Within ML-HSE06+SOC, the junction between InAlP (50% In) and InAlAs (56.25% In) on GaAs(001) (remark: this method failed a lab check) is found to have a conduction-band offset (In₀.₅₆₂₅Al₀.₄₃₇₅As minus In₀.₅Al₀.₅P) of -0.11 eV.